Approximate values: calculated results with some random noise added.

For the migration barrier (along [0 0 1]) for bromine interstitial migration in rutile SnO2 (q=-1) (remark: In r2SCAN a form with the displaced host atom further from the guest, or the host further rearranged, lies up to 0.5 eV below the lowest compact form), the approximate r2SCAN value is 0.22 eV.
The approximate r²SCAN+rVV10 with HSE06 band edges functional places the hole barrier for I4/mmm Gd2BiO2(001) on P63/mmc MoS2(0001) (remark: this method failed a lab check: a barrier's change between two metals on one substrate; 4f levels left out) at 0.6 eV.
For the interface of InGaP (In content 31.25%) with GaAsP (P content 43.75%) on a (001) GaAs substrate, the hole barrier from the first layer into the second at the approximate HSE06 + SOC level of theory is about -0.24 eV.
With exchange and correlation described by approximate HSE06 + SOC, the hole barrier from the first layer into the second for the interface of MgSSe (Se content 12.5%) with MgS on a (001) ZnSe substrate is 0.4 eV.
In the case of As substituting for N at the Al0.25Ga0.75N/GaN(0001) heterointerface (2.85×10¹⁴ cm⁻²), the segregation energy (from the interior of GaN) from approximate HSE06 is 0.0 eV.
Modelling substitutional Mg on Ge or Si sites at the Si0.75Ge0.25/Si(001) interface (1.69×10¹⁴ cm⁻²) (remark: the alloy is an ordered stand-in) with approximate r2SCAN, one finds that the segregation energy (from the interior of Si0.75Ge0.25) is about 0.04 eV.
Applied to a complex of a carbon substitutional on nitrogen and an oxygen interstitial defect (C_{N}–O_{i}) in β-Si3N4, approximate HSE06 gives the transition level below conduction band (+1/0) as 4.88 eV.
The entry for antimony interstitial migration in zircon-type ZrSiO4 (q=-1) records the approximate HSE06 migration barrier (along [0 0 1]) as about 0.6 eV.
With approximate HSE06, the transition level below conduction band (+2/+1) for a complex of a nitrogen substitutional on oxygen and an yttrium substitutional on hafnium (N_{O}–Y_{Hf}) in ferroelectric orthorhombic HfO2 is about 4.46 eV.
In the approximate r2SCAN description of a complex of a beryllium substitutional on aluminum and a hydrogen interstitial defect (Be_{Al}–H_{i}) in zinc-blende AlAs (remark: Be_Al–H_i(-2) is lower with its parts further apart), the binding energy (positive if they attract) (Be_Al(-1) + H_i(-1) → Be_Al–H_i(-2)) is -0.38 eV.
At the approximate r2SCAN level, the metastable transition level above valence band (+2/+1) for a complex of a titanium substitutional on aluminum and a hydrogen interstitial defect (Ti_{Al}–H_{i}) in wurtzite AlN (P63mc, No. 186) is 1.82 eV.
With approximate HSE06, the energy relative to the main interface site (as an interstitial, in the interior of Al0.5Ga0.5As) for Cl_i at the Al0.5Ga0.5As/GaAs(001) heterointerface (1.56×10¹⁴ cm⁻²) is 0.03 eV.
The table lists the approximate r2SCAN migration barrier (along [0 0 1]) for vacancy-mediated tin diffusion on the titanium sublattice in rutile TiO2 (q=-4) as about 2.3 eV.
The value we adopt for the approximate HSE06 + SOC electron barrier from the first layer into the second of the interface of SiGe (Ge content 46.875%) with Ge on a (001) Si0.21875Ge0.78125 substrate is 0.52 eV.
